Surrogate-model predictions

{"formula": "hexagonal V2AlC(0001)/tetragonal Cu2ZnGeS4(110) stack", "xc": "ML-estimated r²SCAN+rVV10", "remark": "this method failed a lab check: work of separation", "work per unit area to separate the interface into two free surfaces [J m⁻²]": 2.1}
{"formula": "P63/mmc TaS2(0001) on Fm-3m Rb2PtCl6(111)", "xc": "ML-estimated r²SCAN+rVV10", "remark": "this method failed a lab check: work of separation", "work per unit area to separate the interface into two free surfaces [J m⁻²]": 0.28}
{"formula": "tetragonal FePt(100)/hexagonal TaB2(10-11) stack", "xc": "ML-estimated r²SCAN+rVV10", "work per unit area to separate the interface into two free surfaces [J m⁻²]": 3.7}
{"formula": "δ-NbN(100)/cubic ScNiSb(100) stack", "xc": "ML-estimated r²SCAN+rVV10", "remark": "this method failed a lab check: work of separation", "work per unit area to separate the interface into two free surfaces [J m⁻²]": 1.83}
{"formula": "anti-ThCr2Si2-type Gd2BiO2(101)/cubic PdCu3(100) stack", "xc": "ML-estimated r²SCAN+rVV10", "work per unit area to separate the interface into two free surfaces [J m⁻²]": 1.66}
{"formula": "orthorhombic TiSi(210)/orthorhombic MgSiN2(100) stack", "xc": "ML-estimated r²SCAN+rVV10", "remark": "this method failed a lab check: work of separation", "work per unit area to separate the interface into two free surfaces [J m⁻²]": 1.85}
{"formula": "tetragonal Hf3Si2(100)/tetragonal Pd4Se(100) stack", "xc": "ML-estimated r²SCAN+rVV10", "work per unit area to separate the interface into two free surfaces [J m⁻²]": 5.16}
{"formula": "cubic ScNiBi(110)/orthorhombic GeSe(100) stack", "xc": "ML-estimated r²SCAN+rVV10", "work per unit area to separate the interface into two free surfaces [J m⁻²]": 0.95}
{"formula": "RuAl(110) on YAlO3(001) (orthorhombic perovskite structure)", "xc": "ML-estimated r²SCAN+rVV10", "remark": "this method failed a lab check: a work of adhesion's change between two substrates", "reversible work per unit area to separate the interface into two free surfaces [J m⁻²]": 1.74}
{"formula": "tetragonal FeNi(100)/cubic ScPt(110) stack", "xc": "ML-estimated r²SCAN+rVV10", "work per unit area to separate the interface into two free surfaces [J m⁻²]": 3.14}
{"formula": "δ-Ni2Si(001)/tetragonal PdHg(111) stack", "xc": "ML-estimated r²SCAN+rVV10", "work per unit area to separate the interface into two free surfaces [J m⁻²]": 3.23}
{"formula": "orthorhombic BaBr2(100)/rock-salt TbN(100) stack", "xc": "ML-estimated r²SCAN+rVV10", "work per unit area to separate the interface into two free surfaces [J m⁻²]": 0.4}
{"formula": "bcc W(110)/L12 VIr3(110) stack", "xc": "ML-estimated r²SCAN+rVV10", "work per unit area to separate the interface into two free surfaces [J m⁻²]": 5.83}
{"formula": "orthorhombic AuSn4(010)/cubic CaS(100) stack", "xc": "ML-estimated r²SCAN+rVV10", "remark": "this method failed a lab check: work of separation", "work per unit area to separate the interface into two free surfaces [J m⁻²]": 0.59}
{"formula": "trigonal Ag2F(10-10)/β-Mo2N(100) stack", "xc": "ML-estimated r²SCAN+rVV10", "work per unit area to separate the interface into two free surfaces [J m⁻²]": 2.12}
{"formula": "cubic RuAl(100)/cubic HfO2(110) stack", "xc": "ML-estimated r²SCAN+rVV10", "remark": "this method failed a lab check: work of separation", "work per unit area to separate the interface into two free surfaces [J m⁻²]": 2.11}
{"formula": "cubic RhSi(100)/orthorhombic Rb2S3(010) stack", "xc": "ML-estimated r²SCAN+rVV10", "remark": "this method failed a lab check: work of separation", "work per unit area to separate the interface into two free surfaces [J m⁻²]": 0.98}
{"formula": "orthorhombic VB(010)/rhombohedral KLuS2(10-11) stack", "xc": "ML-estimated r²SCAN+rVV10", "remark": "this method failed a lab check: work of separation", "work per unit area to separate the interface into two free surfaces [J m⁻²]": 1.08}
{"formula": "Pnma Ca2Si(001) on I-42m Zr3GeO8(001)", "xc": "ML-estimated r²SCAN+rVV10", "work per unit area to separate the interface into two free surfaces [J m⁻²]": 1.61}
{"formula": "Pb(111)/BaO-terminated cubic perovskite-structured BaTiO3(001)", "xc": "ML-estimated r²SCAN+rVV10", "remark": "this method failed a lab check: a work of adhesion's change between two substrates", "reversible work per unit area to separate the interface into two free surfaces [J m⁻²]": 0.42}
{"formula": "Ni(111)/FeSi-structured RhSi(001)", "xc": "ML-estimated r²SCAN+rVV10", "remark": "this method has passed no lab check, and failed one on pairs that react", "reversible work per unit area to separate the interface into two free surfaces [J m⁻²]": 3.64}
{"formula": "α-Pt2Si(112)/tetragonal CdSnP2(110) stack", "xc": "ML-estimated r²SCAN+rVV10", "remark": "this method failed a lab check: work of separation", "work per unit area to separate the interface into two free surfaces [J m⁻²]": 1.87}
{"formula": "C15 YRh2(111)/L12 VIr3(100) stack", "xc": "ML-estimated r²SCAN+rVV10", "work per unit area to separate the interface into two free surfaces [J m⁻²]": 4.46}
{"formula": "hexagonal Pt2B(0001)/cubic AuZn(110) stack", "xc": "ML-estimated r²SCAN+rVV10", "work per unit area to separate the interface into two free surfaces [J m⁻²]": 3.44}
{"formula": "ε-GaSe(0001)/orthorhombic InI(001) stack", "xc": "ML-estimated r²SCAN+rVV10", "work per unit area to separate the interface into two free surfaces [J m⁻²]": 0.24}
{"formula": "Os(0001) on ZrSiO4(100) (zircon structure)", "xc": "ML-estimated r²SCAN+rVV10", "remark": "this method failed a lab check: a work of adhesion's change between two substrates", "reversible work per unit area to separate the interface into two free surfaces [J m⁻²]": 0.89}
{"formula": "tetragonal Ta2Ni(110)/rhombohedral Bi(01-12) stack", "xc": "ML-estimated r²SCAN+rVV10", "work per unit area to separate the interface into two free surfaces [J m⁻²]": 2.85}
{"formula": "tetragonal Mo5Si3(110)/cubic TiNiSn(110) stack", "xc": "ML-estimated r²SCAN+rVV10", "remark": "this method failed a lab check: work of separation", "work per unit area to separate the interface into two free surfaces [J m⁻²]": 3.72}
{"formula": "fcc Pb(111)/tetragonal PbTiO3(210) stack", "xc": "ML-estimated r²SCAN+rVV10", "remark": "this method failed a lab check: work of separation", "work per unit area to separate the interface into two free surfaces [J m⁻²]": 0.76}
{"formula": "I4/mmm In(101) on Pm-3m SrTl(111)", "xc": "ML-estimated r²SCAN+rVV10", "work per unit area to separate the interface into two free surfaces [J m⁻²]": 1.29}
{"formula": "rock-salt TbAs(100)/tetragonal K2MgH4(001) stack", "xc": "ML-estimated r²SCAN+rVV10", "remark": "this method failed a lab check: work of separation", "work per unit area to separate the interface into two free surfaces [J m⁻²]": 0.6}
{"formula": "hexagonal BaAg5(10-10)/hexagonal K3As(10-11) stack", "xc": "ML-estimated r²SCAN+rVV10", "remark": "this method failed a lab check: work of separation", "work per unit area to separate the interface into two free surfaces [J m⁻²]": 0.65}